Estimates from a network trained on simulations for known or invented materials (not calculations):

We ran ML-r2SCAN with hybrid band edges on SiGe3 with an ErNbO4 overlayer (remark: a learned potential made the glass; this method failed a lab check; 4f levels left out) and found that its electron barrier is 1.35 eV.